Surrogate-model predictions

Cr₃C(010) (Pnma) on Cs₂S(101) (Pnma)
functional: ML-estimated r2SCAN+rVV10
remark: this method failed a lab check: work of separation
work of separation: 1 J/m^2

Im-3m Fe(100) on R-3 BaSnF6(11-20)
functional: ML-estimated r2SCAN+rVV10
remark: this method failed a lab check: work of separation
work of separation: 0.6 J/m^2

Co(101̄0) (P6₃/mmc) on In(101) (I4/mmm)
functional: ML-estimated r2SCAN+rVV10
work of separation: 2.5 J/m^2

NbIr₃(100) (Pm3̄m) on YScO₃(001) (Pnma)
functional: ML-estimated r2SCAN+rVV10
remark: this method failed a lab check: work of separation
work of separation: 2.3 J/m^2

CuAl(001) (C2/m) on SrHBr(001) (P4/nmm)
functional: ML-estimated r2SCAN+rVV10
remark: this method failed a lab check: work of separation
work of separation: 0.4 J/m^2

Pa-3 PdAs2(100) on Im-3m Na(110)
functional: ML-estimated r2SCAN+rVV10
work of separation: 1.4 J/m^2

ScAl₃(100) (Pm3̄m) on Nb₃Sn(100) (Pm3̄n)
functional: ML-estimated r2SCAN+rVV10
work of separation: 3.6 J/m^2

P-6m2 MoP(0001) on Pmmn RuB2(110)
functional: ML-estimated r2SCAN+rVV10
work of separation: 5.3 J/m^2